Machine-learning estimates, not calculations

Calculations on an I substitutional on Si paired with a W substitutional on Si (I(Si)–W(Si)) in 4H-silicon carbide in P6_3mc with estimated HSE yield an E_bind (I(Si)•• + W(Si)•• → (I(Si)–W(Si))••••, > 0 is attractive) of -1.25 eV.
Calculations on vacancy-mediated Fe diffusion on the Ga sublattice in zincblende gallium arsenide in F-43m (q=-1) with estimated HSE yield a migration barrier of 2.19 eV.